crystal; symmetry; functional; remark; result
La3CaSn12; Imm2; ML-r2SCAN meta-GGA; -; R at λ = 633 nm 70.9 %
HfMg9Ga3; #12; ML-r2SCAN meta-GGA; -; mass density 3.82 g/cm^3
Cu3Au (111)/α-cristobalite-structured SiO2 (111) interface; -; ML-r2SCAN+rVV10; this method failed a lab check; contact angle θ 127 °
Ca2Zr10Si2Sb6Pt3; #1; ML-r2SCAN meta-GGA; -; N(E_F) 0.522 per eV per atom